ML estimates for materials that may not exist

Calculations on GaO₃Sc in C2/c with ML-r2SCAN yield a static dielectric constant ε_0 of 12.4.